Estimates for ideal, clean interfaces

## Pnnm InS(010) on Fm-3m CaF2(111)
ML-predicted r²SCAN+rVV10 results
work of separation: 0.38 J/m²

## Hf3Ge2(110) on a Ni2B(110) substrate
ML-predicted r²SCAN+rVV10 results
work of separation: 4.57 J/m²

## P4/mbm Mo3B2(110) on R-3m PtCoO2(01-12)
ML-predicted r²SCAN+rVV10 results
work of separation: 3.9 J/m²

## ScPd3(111) on a Rb2Se(111) substrate
ML-predicted r²SCAN+rVV10 results
remark: this method failed a lab check: work of separation
work of separation: 0.91 J/m²

## interface between Al3Sc(111) and Pb-ended PbTiO3(100)
ML-predicted r²SCAN+rVV10 results
remark: this method failed a lab check: a work of adhesion's change between two substrates
work of separation: 0.89 J/m²

## TiB2(10-12) on a Li3P(10-10) substrate
ML-predicted r²SCAN+rVV10 results
remark: this method failed a lab check: work of separation
work of separation: 1.76 J/m²

## Ti2GaC(0001) on a NiSi2(110) substrate
ML-predicted r²SCAN+rVV10 results
work of separation: 4.35 J/m²

## P6/mmm BaAg5(0001) on Pm-3n W(100)
ML-predicted r²SCAN+rVV10 results
work of separation: 2.85 J/m²

## Ga3PO7(11-20) on a BeTe(110) substrate
ML-predicted r²SCAN+rVV10 results
work of separation: 1.28 J/m²

## Fm-3m LiH(100) on Fd-3m ZnGa2O4(110)
ML-predicted r²SCAN+rVV10 results
work of separation: 0.98 J/m²

## NiPS3(001) on a ScAl3N4(010) [wurtzite (11-20)] substrate
ML-predicted r²SCAN+rVV10 results
work of separation: 0.51 J/m²

## Pt2Si(100) on a Sr3Sn2O7(100) substrate
ML-predicted r²SCAN+rVV10 results
remark: this method failed a lab check: work of separation
work of separation: 1.17 J/m²

## interface between La(001) and NbO(110)
ML-predicted r²SCAN+rVV10 results
remark: this method has passed no lab check, and failed one on pairs that react
work of separation: 3.03 J/m²

## SrMg(110) on an AgAlS2(101) substrate
ML-predicted r²SCAN+rVV10 results
remark: this method failed a lab check: work of separation
work of separation: 1.46 J/m²

## Fm-3m Cs2ZrCl6(110) on R-3m RbTmO2(10-14)
ML-predicted r²SCAN+rVV10 results
work of separation: 0.33 J/m²

## AuSn(10-10) on an AgGaSe2(110) substrate
ML-predicted r²SCAN+rVV10 results
remark: this method failed a lab check: work of separation
work of separation: 0.89 J/m²